Values estimated by a neural network (not simulated directly)

Task: estimate the ML-r2SCAN with hybrid band edges result for the a-Ta0.6Si0.4O2.3/SiGe interface (remark: a learned potential made the glass; this method failed a lab check).
Answer: conduction band step from SiGe to Ta0.6Si0.4O2.3 1.27 eV

Q: What does ML-r2SCAN give for Co2TiIn (R-3m)?
A: The estimated energy gap is 0.00 eV.